triclinic C$_{16}$H$_{16}$ClN$_{3}$O$_{4}$ (P-1) / ML-r2SCAN+rVV10 / energy of formation: -0.21 eV/atom
tetragonal MgAg$_{4}$In$_{6}$ (P-4) / ML-r2SCAN meta-GGA / energy of formation: -0.01 eV/atom
trigonal Rb$_{3}$(TeO$_{3}$)I (P3) / ML-r2SCANh / energy of formation: -1.61 eV/atom
tetragonal Ca$_{3}$In$_{2}$Si$_{3}$O$_{12}$ (I-42d) / ML-HSE06 hybrid DFT / energy of formation: -2.77 eV/atom